# Machine-learning estimates for real and hypothetical materials (not simulated directly)

Within ML-r2SCAN+rVV10, the Nb2O5(110) (B-type pentoxide structure)–Ga(010) interface (remark: this method failed a lab check) is found to have a contact angle of 113 degrees. Within ML-r2SCAN+rVV10, the BaSO4(100) (baryte structure)–Sn(100) interface (remark: this method failed a lab check) is found to have a contact angle of 116 degrees. Within ML-DFT-r2SCAN, hexagonal B1 Ga1 In1 N6 Zr9 (P-6m2) is found to have a states at the Fermi level of 0.296 per eV per atom. Within ML-r2SCAN+rVV10 with HSE06 band edges, ThO2(110) on SrNb2O6(010), coincidence cell 2 is found to have a conduction offset (film less substrate) of 1.96 eV.